At the ML-r²SCAN level, antiperovskite Tb₃AlC shows a modulus of rigidity of 67 GPa.

At the ML-r2SCAN+rVV10 level, Cs₂Na₅Pr₃Se₁₀ in #2 shows a modulus of rigidity of 17 GPa.